ML estimates:

We ran ML-r2SCAN on an orthorhombic VNiAs(101) slab (Pnma) and found that its adsorption energy of O by r2SCAN is -1.48 eV.
We ran ML-BEEF-vdW, on RPBE's structures on a hexagonal FeB2(20-21) slab (P6/mmm) and found that its adsorption energy of O by BEEF-vdW is -0.73 eV.
When a monoclinic Ca2YHfP4(111) slab (P2/m) is calculated with an ML model of the study of adsorption in HSE06+D4 (starting from r2SCAN's structures), the adsorption energy of F by HSE06+D4 is -1.24 eV.
When a monoclinic Cd3Ga16Ge3Sb5As17(001) slab (C2/c) is calculated with an ML model of the study of adsorption in HSE06+D4 (starting from r2SCAN+rVV10's structures), the adsorption energy of H by HSE06+D4 is 0.00 eV.
When a cubic Sc2Ir2O7(111) slab (Fd-3m) is calculated with ML-RPBE, the adsorption energy of O by RPBE is 0.97 eV.
We ran ML-RPBE on the (10-10) surface of Ti6NiSb6 (P-62m) and found that its adsorption energy of H by RPBE is -0.83 eV.
We ran ML-BEEF-vdW, on RPBE's structures on the (001) surface of CaLu7Bi8Pd8 (Imma) and found that its adsorption energy of O by BEEF-vdW is -0.99 eV.
We ran ML-RPBE on the (31-1) surface of NiV2S4 (C2/m) and found that its adsorption energy of H by RPBE is 0.22 eV.
We ran an ML model of the study of adsorption in HSE06 (starting from r2SCAN's structures) on a tetragonal Ca3MgTi2Sb18(112) slab (P4/mmm) and found that its adsorption energy of S by HSE06 is -0.88 eV.
We ran ML-r2SCAN on the (10-10) surface of Hf5NiSb3 (P63/mcm) and found that its adsorption energy of F by r2SCAN is -2.71 eV.
We ran ML-BEEF-vdW, on RPBE's structures on an orthorhombic HfNbN2(010) slab (Pbcm) and found that its adsorption energy of H by BEEF-vdW is -0.74 eV.
When a tetragonal In2SnSe(110) slab (I-42d) is calculated with ML-RPBE, the adsorption energy of S by RPBE is -0.07 eV.
When the (310) surface of Ba3In3PdPtN2 (F-43m) is calculated with ML-r2SCAN, the adsorption energy of CO by r2SCAN is -1.72 eV.
We ran an ML model of the study of adsorption in HSE06 (starting from r2SCAN+rVV10's structures) on the (001) surface of AgZrGa (I4/mmm) and found that its adsorption energy of CO by HSE06 is -0.64 eV.
When a hexagonal Zr9Pt2N2(10-11) slab (P6/mmm) is calculated with an ML model of the study of adsorption in HSE06+D4 (starting from r2SCAN's structures), the adsorption energy of H by HSE06+D4 is -1.44 eV.
We ran ML-RPBE on a monoclinic CaLa3Rh2(131) slab (C2/m) and found that its adsorption energy of O by RPBE is -2.51 eV.